Properties predicted by machine learning

Calculations on crystalline V3WN4 on top of HfO2 with ML-DFT-r2SCAN (remark: a learned potential made the glass; this method failed a lab check) yield an effective work function of 3.94 eV.

With ML-DFT-r2SCAN, we obtain for crystalline MoTiC2 on top of ZrO2, with 7 interfacial O atoms per nm² (remark: a learned potential made the glass; this method failed a lab check) an effective work function of 4.15 eV.

Calculations on Bi3Y on top of HfO2, with 4.5 interfacial O atoms per nm² with ML-DFT-r2SCAN (remark: a learned potential made the glass; this method failed a lab check) yield an effective work function of 4.26 eV.

With ML-DFT-r2SCAN, we obtain for crystalline HfTa on top of Al2O3, with 7 interfacial O atoms per nm² (remark: a learned potential made the glass; this method failed a lab check) an effective work function of 3.51 eV.

With ML-DFT-r2SCAN, we obtain for largely disordered Ni3La on top of ZrO2 (remark: a learned potential made the glass; this method failed a lab check) an effective work function of 3.61 eV.

Calculations on Ni3Hf on top of SiO2 with ML-DFT-r2SCAN (remark: a learned potential made the glass; this method failed a lab check) yield an effective work function of 4.13 eV.

With ML-DFT-r2SCAN, we obtain for Ta3Mo on top of Al2O3, with 4.5 interfacial O atoms per nm² (remark: a learned potential made the glass; this method failed a lab check) an effective work function of 4.15 eV.

Calculations on MnSi3 on top of ZrO2 with ML-DFT-r2SCAN (remark: a learned potential made the glass; this method failed a lab check) yield an effective work function of 3.90 eV.

Calculations on BeIn on top of HfO2, with 7 interfacial O atoms per nm² with ML-DFT-r2SCAN (remark: a learned potential made the glass; this method failed a lab check) yield an effective work function of 3.97 eV.

Calculations on crystalline NbTaN2 on top of HfSiO4 with ML-DFT-r2SCAN (remark: a learned potential made the glass; this method failed a lab check) yield an effective work function of 4.91 eV.

With ML-DFT-r2SCAN, we obtain for crystalline ScTiN2 on top of SiO2 (remark: a learned potential made the glass; this method failed a lab check) an effective work function of 3.43 eV.

Calculations on OsW on top of HfO2 with ML-DFT-r2SCAN (remark: a learned potential made the glass; this method failed a lab check) yield an effective work function of 4.10 eV.